Neural-network predictions for known or invented materials (not simulated directly):

Ca8Si7Ni4Pd6 [R3m] / ML-DFT-r2SCAN / largest principal plasma frequency 3.61 eV